Cu2MnHfS4 (P21/c) by ML-r2SCAN+rVV10 => band gap pressure coefficient -24 meV/GPa
Ba(NO3)(OH) (P21/c) by ML-r2SCAN+rVV10 => band gap pressure coefficient -26 meV/GPa
MnPtF4 (C2/c) by ML-r2SCAN+U+rVV10 => band gap pressure coefficient -22 meV/GPa
Er2MgSe4 (Fd-3m) by ML-DFT-r2SCAN (remark: 4f levels left out) => band gap pressure coefficient -27 meV/GPa
AgScO2 (P63/mmc) by ML-r2SCAN+U => band gap pressure coefficient 11 meV/GPa
Mg6SrFeO8 (Pmmm) by ML-r2SCAN+U => band gap pressure coefficient 21 meV/GPa
Ba2Sr2NbGaO8 (C2) by ML-DFT-r2SCAN => band gap pressure coefficient 7 meV/GPa
C14H32Br2O8As2 (P-1) by ML-r2SCAN+rVV10 => band gap pressure coefficient 28 meV/GPa
C20H18In3N4O18 (P-1) by ML-r2SCAN+rVV10 => band gap pressure coefficient -41 meV/GPa
GeS2 (P21/m) by ML-DFT-r2SCAN => band gap pressure coefficient -23 meV/GPa
Cu2CoGeO4 (C2) by ML-DFT-r2SCAN => band gap pressure coefficient 22 meV/GPa
SrAlCl4 (P-1) by ML-r2SCAN+rVV10 => band gap pressure coefficient 36 meV/GPa